Machine-learning estimates, not calculations

With ML-predicted r2SCAN+rVV10, we obtain for P4/mmm FePd(001) on P-4m2 InGaSb2(001) [zincblende (100)] (remark: this method failed a lab check: work of separation) a work per unit area to separate the interface into two free surfaces of 2.66 J/m2.
With ML-predicted r2SCAN+rVV10, we obtain for tetragonal Zr9S2(101) with a cubic Al(111) overlayer a work per unit area to separate the interface into two free surfaces of 3.1 J/m2.
Calculations on Pm-3m LaCd(100) on Fm-3m BaTe(100) with ML-predicted r2SCAN+rVV10 (remark: this method failed a lab check: work of separation) yield a work per unit area to separate the interface into two free surfaces of 0.77 J/m2.
Calculations on AgMg(110) deposited on SrF2(111) with ML-predicted r2SCAN+rVV10 (remark: this method failed a lab check: a work of adhesion's change between two substrates) yield a reversible work per unit area to separate the interface into two free surfaces of 0.43 J/m2.
With ML-predicted r2SCAN+rVV10, we obtain for cubic Sr3BiN(110) with a hexagonal AlN(10-10) overlayer a work per unit area to separate the interface into two free surfaces of 1.3 J/m2.
With ML-predicted r2SCAN+rVV10, we obtain for P6/mmm TaB2(10-11) on Ccce AuSn4(001) a work per unit area to separate the interface into two free surfaces of 1.25 J/m2.
With ML-predicted r2SCAN+rVV10, we obtain for cubic PdCu3(100) with a hexagonal NbGe2(0001) overlayer a work per unit area to separate the interface into two free surfaces of 3.29 J/m2.
With ML-predicted r2SCAN+rVV10, we obtain for P6/mmm ThNi2(10-10) on C2/m AlNbO4(001) (remark: this method failed a lab check: work of separation) a work per unit area to separate the interface into two free surfaces of 1.62 J/m2.
With ML-predicted r2SCAN+rVV10, we obtain for hexagonal SrAg5(0001) with a monoclinic CuAl(001) overlayer a work per unit area to separate the interface into two free surfaces of 2.19 J/m2.
Calculations on rhombohedral Sb(0001) with a tetragonal NbGa3(001) overlayer with ML-predicted r2SCAN+rVV10 yield a work per unit area to separate the interface into two free surfaces of 1.22 J/m2.
With ML-predicted r2SCAN+rVV10, we obtain for SiC(100) (F-43m) with a tetragonal SrS2(001) overlayer a work per unit area to separate the interface into two free surfaces of 3.87 J/m2.
With ML-predicted r2SCAN+rVV10, we obtain for trigonal Ac2O3(0001) with a tetragonal MnPt(110) overlayer (remark: this method failed a lab check: work of separation) a work per unit area to separate the interface into two free surfaces of 1.61 J/m2.